Surrogate-model predictions

## wurtzite gallium nitride (space group #186), H interstitial neighboring substitutional Cu on the Ga site
ML-predicted HSE06 results
E_bind (positive if bound) for E_F at the CBM: 1.48 eV

## wurtzite AlN (space group P63mc), Cd on Al's site next to Zr on Al's site
ML-HSE06 results
E_bind (positive if bound) for Cd_Al^× + Zr_Al^• ⇌ (Cd_Al–Zr_Al)^•: 0.18 eV